Rough figures, taken from calculations and perturbed at random.

Applied to P on Ge's site next to a vacancy of Ge in diamond-cubic Ge (Fd-3m), approximate HSE06 gives the binding energy Eb (neutral pair from neutral constituents, positive = bound) as about 1.02 eV.
In the approximate r2SCAN description of Be on Ga's site next to N on O's site in β-Ga2O3 (C2/m) (remark: Be_Ga–N_O(+2) has rearranged away from the named sites; the host may rearrange around Be_Ga–N_O(+2); Be_Ga–N_O(+1) is lower with its parts further apart), the E(2+/1+) - E_VBM is 0.35 eV.
[approximate HSE06] The relative energy when substituting for As in the first In0.25Ga0.75As atomic layer (main interface site = 0) for substitutional S on the As site at the In0.25Ga0.75As/GaAs(001) interface (sheet concentration of 1.56×10¹⁴ atoms/cm²) is about 0.1 eV.
Our approximate r2SCAN+rVV10 with HSE06 band edges estimate of the valence band offset Ev(bottom layer) − Ev(top layer) for SnSe/GaSe bilayer (remark: this method failed a lab check: barrier for holes) is about -1.60 eV.
